# Machine-learning estimates

Task: estimate the ML-r2SCAN+rVV10 result for a (011)-oriented AlF4NO2 surface [P2_1/c].
Answer: E_vac − E_VBM 9.10 eV

Task: estimate the ML-r2SCAN+U result for a (0001)-oriented Ni4O8Zn surface [R-3m].
Answer: E_vac − E_VBM 4.99 eV

Task: estimate the ML-r2SCAN meta-GGA result for the (021) surface of SiO2 [C222].
Answer: E_vac − E_VBM 7.81 eV

Q: What does ML-r2SCAN+rVV10 give for a (11-1)-oriented Cr2Cs4Pt2Se9Zr surface [P-1]?
A: The E_vac − E_VBM is 3.69 eV.

Q: What does ML-r2SCAN meta-GGA give for the (110) surface of α-spodumene (AlLiO6Si2)?
A: The E_vac − E_VBM is 7.94 eV.

Task: estimate the ML-r2SCAN meta-GGA result for a (01-1)-oriented BiHoS3 surface [P-1] (remark: 4f levels left out).
Answer: E_vac − E_VBM 5.85 eV

Q: What does ML-r2SCAN meta-GGA give for a (110)-oriented FK3Te surface [Pm-3m]?
A: The E_vac − E_VBM is 2.52 eV.

Q: What does ML-r2SCAN+rVV10 give for a (001)-oriented Ge3O8Pb surface [Cmmm]?
A: The E_vac − E_VBM is 7.55 eV.

Task: estimate the ML-r2SCAN+U result for a (100)-oriented MnO5PbSi surface [C2/c].
Answer: E_vac − E_VBM 5.88 eV

Q: What does ML-r2SCAN+rVV10 give for a (33-1)-oriented Be2CoTe3 surface [Cc]?
A: The E_vac − E_VBM is 5.25 eV.

Task: estimate the ML-r2SCAN meta-GGA result for the (0001) surface of Cs2Ca4SiSb2 [P-3m1].
Answer: E_vac − E_VBM 1.61 eV

Q: What does ML-r2SCAN meta-GGA give for a (211)-oriented La2Mn2O7 surface [Fd-3m]?
A: The E_vac − E_VBM is 4.75 eV.

Task: estimate the ML-r2SCAN+rVV10 result for a (110)-oriented AsLiSiTe surface [Pca2_1].
Answer: E_vac − E_VBM 5.20 eV

Q: What does ML-r2SCAN meta-GGA give for a (100)-oriented Ga2O7Pt2 surface [C2/m]?
A: The E_vac − E_VBM is 7.10 eV.

Task: estimate the ML-r2SCAN+rVV10 result for a (11-20)-oriented GeH3K surface [R3m].
Answer: E_vac − E_VBM 4.42 eV

Task: estimate the ML-r2SCAN meta-GGA result for a (001)-oriented O8ReTm3 surface [C2] (remark: 4f levels left out).
Answer: E_vac − E_VBM 6.57 eV